According to ML-r2SCAN+rVV10 with HSE06 band edges, the H interstitial (H_i) in Bi2OS2 [P4/nmm] (in the growth regime where the defect forms most readily) (remark: further charges may be stable) has a formation energy with Fermi level at valence band top (charge 0) of 1.20 eV.

At the ML-r²SCAN level, MgGa2SiAs4 [I-42m] shows a largest longitudinal e of 0.09 C/m².

According to ML-r²SCAN, the (11-20) Ba7Sn(BO3)6 surface [R-3] has a filled surface states above valence top of 0.228 eV.

According to ML-r²SCAN, Zn4Si2GeC2S9 [Pna2_1] has a total infrared intensity of 6741 km/mol.